# Properties predicted by machine learning for possibly hypothetical materials

AlHo2Na5Se7 (100) (Pmc2_1); an ML model of the study of adsorption in HSE06+D4 (starting from r2SCAN's structures); CH3 adsorption energy (HSE06+D4): 1.5 eV
ZnS(001) with a NbB2 overlayer; ML-r2SCAN; areal energy density of the interface: 0.8 J/m2
BMnRh (Pnma); ML-r2SCAN; free-carrier plasma frequency: 2.7 eV
1L WSi2N4/TiN(110) interface; ML-r2SCAN+rVV10; unrelaxed work of adhesion: 0.7 J/m2